crystal, space group, case, theory, remark, result
orthorhombic Mg4Sc2Zn6BiRu3(001) surface, Amm2, -, ML-r²SCAN, -, work function φ 3.63 eV
tetragonal Cs8LuO4(101) surface, I-42m, -, ML-r²SCAN, -, surface energy 0.07 J m-2
triclinic Cs2RhBr2F4, P-1, -, ML-r²SCAN, -, electron band mass 21.8 mₑ
Mo0.64P0.36 amorphous alloy (2.188 g/cm3), -, -, ML-r²SCAN+rVV10, a learned potential made the glass, tensile modulus 188 GPa
triclinic C14H16N2O(01-1) surface, P-1, from the bulk band edges, ML-HSE, -, IP 5.57 eV
monoclinic C10H12N2O10Zn2, P21/c, -, ML-r²SCAN+rVV10, -, hole effective mass 7.1 mₑ
a-Si0.41Hf0.37Al0.22O1.89, -, -, ML-r²SCAN+rVV10, a learned potential made the glass, tensile modulus 100 GPa
KZr2(VO4)3, R-3c, -, ML-HSE, -, high-frequency dielectric constant 3.41
Au(001) on TeO2(101) (paratellurite structure), -, -, ML-r²SCAN+rVV10, this method failed a lab check, interfacial cleavage energy 0.57 J m-2
Ba3CrBiAsO10, Pc, -, ML-r²SCAN, -, static k value 18.2
hexagonal Ba3Mg3Sb2N2, P63/mmc, C incorporated on the N sublattice (C_N), ML-r²SCAN+rVV10 with HSE06 band edges, further charges may be stable, acceptor level (1-/0) above Ev 0.79 eV
"(Nb,Ti)Ox-inserted amorphous SiO2/HfO2 (inserted cations: 50% Nb, 50% Ti)", -, -, ML-r²SCAN, a learned potential made the glass; this method failed a lab check; the HfO2 is largely crystalline, threshold voltage shift ΔVth -0.164 V